Estimates, from a fitted model

Columns: ML-estimated atomic volume [Å³]; ML-estimated thermal expansion coefficient [×10⁻⁶ K⁻¹]; ML-estimated hardness [gigapascals]
Co$_2$H$_3$C$_3$Br$_2$P$_3$ (P6$_3$mc): 16.5, 20, 2.99
SnV$_2$H$_6$O$_{10}$: 10.6, 16, 2.69
CaBr$_{0.1}$Cl$_{1.9}$: 28, 23, 0.67
EuCrCdS5: 21, 10, 3.01
SrGe6ON8: 13.4, 5.0, 13.1
Cs21As11Ge3: 40, 32, 1.19
Ti$_3$Rh (Pm$\bar{3}$n): 15.7, 10, 4.62
TlC$_2$Cl$_2$O: 21, 27, 1.04
K6Fe3Ge5S12Se4: 26, 19, 1.56
SrC$_2$H$_{14}$O$_2$ (Pnc2): 8.9, 26, 1.28
GeC$_{10}$W$_2$O$_{10}$F$_2$: 16.8, 13, 3.94
PrOsBi: 24, 10, 3.71
BaMnSO: 21, 13, 2.73
Ce$_3$Sb$_5$O$_{12}$ (I$\bar{4}$3m): 16.9, 10, 4.01
Ce$_3$Cu$_4$Si$_4$: 18.4, 13, 6.5
Ca$_{2.93}$Tb$_{1.07}$Bi$_3$: 32, 15, 1.96
TeAsH$_{15}$C$_6$I$_2$: 13.4, 29, 1.32
Te$_{0.7}$Se$_{0.3}$: 31, 26, 0.88
Na$_2$ZnFeGe$_6$N$_6$: 15.0, 12, 6.8
B$_3$CdH$_7$N$_4$BrO$_4$: 10.7, 21, 1.74
Ca$_7$Br$_2$F$_{12}$: 15.2, 21, 1.63
SBr$_3$O$_4$F: 20, 38, 0.85
ZrTa$_2$O$_7$: 12.2, 3.7, 9.3
Nb2CrW2: 16.1, 6.2, 7.0
Tm$_2$S$_3$O$_{12}$: 14.8, 10, 3.50
RbP$_6$H$_5$Cl$_2$O$_6$: 16.2, 26, 1.85
MgSiPd: 15.8, 14, 6.6
ScFe2WO6: 11.0, 8, 7.6
InH$_2$C$_6$S$_4$I$_4$As$_2$: 24, 24, 1.42
Eu$_3$Ga$_{12}$Rh$_4$: 17.8, 14, 4.79
AlTe2ClO5: 15.8, 15, 3.89
SmMgPO: 17.9, 10, 7.3